Estimates for ideal, clean interfaces

With ML-estimated r²SCAN+rVV10, we obtain for P-3m1 ThCu2P2(10-11) on R-3m Tl2O(0001) a work of separation of 0.59 J/m^2.
With ML-estimated r²SCAN+rVV10, we obtain for hexagonal LiPd (10-11) grown on cubic GeTe (111) (remark: this method failed a lab check: work of separation) a work of separation of 1.75 J/m^2.
With ML-estimated r²SCAN+rVV10, we obtain for Pm-3m Ba3SnO(100) on Pnma Ir2Si(100) a work of separation of 2.63 J/m^2.
Calculations on Fm-3m YSe(100) on Pm-3m TbZn(100) with ML-estimated r²SCAN+rVV10 yield a work of separation of 1.5 J/m^2.
Calculations on Sr(111) on AlF3(01−12) (rhombohedral trifluoride structure) with ML-estimated r²SCAN+rVV10 (remark: this method failed a lab check: a work of adhesion's change between two substrates) yield a work of separation of 0.9 J/m^2.
With ML-estimated r²SCAN+rVV10, we obtain for rock-salt NaH (100) grown on orthorhombic AlGaN2 (100) [wurtzite (11-20)] a work of separation of 0.87 J/m^2.
With ML-estimated r²SCAN+rVV10, we obtain for tetragonal Ta2B (101) grown on cubic ThN (100) a work of separation of 3.29 J/m^2.
With ML-estimated r²SCAN+rVV10, we obtain for AlB2-type YSi2 (10-11) grown on NaTl-type LiGa (111) a work of separation of 1.17 J/m^2.